Estimates from a network trained on simulations for materials that may not exist (not calculations)

* WSi15C16 (Cm), (100) surface, from the bulk band edges: ML-HSE06 hybrid DFT ionization potential 5.61 eV
* cubic CoGa(110) (Pm-3m): ML-RPBE adsorption energy of C by RPBE 2.42 eV
* CuPd(110) on B2O3(01−11) (trigonal boria structure): ML-r2SCAN+rVV10 with HSE06 band edges electron barrier 3.50 eV
* ScRe3N6 (P6322): ML-r2SCAN+rVV10 shear modulus 136 GPa
* SrO(110) covered by Sr(111): ML-r2SCAN+rVV10 (remark: this method failed a lab check) work of separation 1.19 J/m²
* Hf2Ga3 on SiGe(110): ML-r2SCAN meta-GGA interface energy 0.81 J/m²
* orthorhombic Mg4Ta7Sb2N11(010) (Ibam): ML-RPBE adsorption energy of C by RPBE 3.68 eV
* cubic Ca3AsF3 (Pm-3m), V(F): ML-r2SCAN+rVV10 with HSE06 band edges (remark: further charges may be stable) transition level above valence band (+1/0) 1.31 eV
* single-layer WSSe (Se side down) in contact with Al(100): ML-r2SCAN+rVV10 with HSE06 band edges (remark: this method failed a lab check) electron barrier 1.07 eV
* trigonal Bi2PdMnSe6 (P-3m1): ML-r2SCAN+rVV10 estimated band gap 0.00 eV
* cubic ordered Ga0.75Al0.25N (P-43m), O(N): ML-r2SCAN with HSE06 band edges (remark: further charges may be stable) transition level above valence band (+1/0) 3.63 eV
* tetragonal FrCa2Ta3O10 (P4/mmm): ML-r2SCAN meta-GGA electron effective mass 0.46 m_e
* amorphous N57Si24Ga19 oxide: ML-r2SCAN meta-GGA (remark: a learned potential made the glass) static dielectric constant 6.15
* orthorhombic Sr2YbH2Cl2F2 (Cmce): ML-r2SCANh static dielectric constant 9.2
* orthorhombic GaSiAs (Cmc21), Ga(i), growth conditions giving the lowest defect formation energy: ML-r2SCAN+rVV10 with HSE06 band edges (remark: further charges may be stable) formation energy with Fermi level in mid gap 2.64 eV
* SrRhAl3 (P4/nmm), neutral Sr vacancy, Sr-rich: ML-r2SCAN meta-GGA formation energy 2.73 eV